Sn4GeSe5 (space group I4), interstitial Ge
functional: ML-r²SCAN with HSE06 band edges
remark: further charges may be stable
(+1/0) charge transition level above the VBM: 0.4 eV

AlN (space group F-43m), Si on Al's site
functional: ML-r²SCAN with HSE06 band edges
remark: further charges may be stable
(+1/0) charge transition level above the VBM: 4.4 eV

SrLaAgSe<sub>2</sub>S (space group No. 63), rhodium at the lanthanum position
functional: ML-HSE
remark: further charges may be stable
(+1/0) charge transition level above the VBM: 0.3 eV

BeMgF4 (space group F-43m), F vacancy
functional: ML-DD-RSH-CAM
remark: further charges may be stable
(+1/0) charge transition level above the VBM: 9.0 eV